Machine-learning estimates, not calculations

We ran ML-HSE06 on the Br–Zr complex (Br_O–Zr_Ge) in hexagonal germanium oxide (remark: shallow levels aren't counted) and found that its donor level (0/+1) above E_v is 4.89 eV.

We ran estimated HSE06 on the La–N complex (La_Ga–N_i) in gallium monoarsenide (remark: shallow levels aren't counted) and found that its acceptor level (-1/0) above E_v is 0.67 eV.

When the Ca–vacancy complex (Ca_Si–V_O) in sinoite (disilicon dinitride oxide) is calculated with ML-estimated HSE06 (remark: shallow levels aren't counted), the donor level (0/+1) above E_v is 1 eV.

We ran estimated HSE06 on the Mn–Ti complex (Mn_In–Ti_In) in bixbyite indium sesquioxide [Ia-3, #206] (remark: shallow levels aren't counted) and found that its double donor level (+1/+2) above E_v is 1.12 eV.

When the Fe–Sc complex (Fe_Zr–Sc_Hf) in hafnium zirconate [Pc, #7] (an ordered alloy) is calculated with ML-HSE06 (remark: shallow levels aren't counted), the double acceptor level (-2/-1) above E_v is 1.36 eV.

We ran ML-estimated HSE06 on the Si–Sn complex (Si_O–Sn_Ga) in monoclinic gallia (remark: shallow levels aren't counted) and found that its transition level (+3/+5) above E_v is 1.93 eV.

When the B–Mg complex (B_Zr–Mg_Zr) in baddeleyite (zirconium oxide) is calculated with ML-HSE06 (remark: shallow levels aren't counted), the transition level (-3/-1) above E_v is 1.91 eV.

When the vacancy–H complex (V_O–H_i) in alpha-quartz silicon(IV) oxide is calculated with ML-predicted HSE06 (remark: shallow levels aren't counted), the transition level (+1/+3) above E_v is 1.3 eV.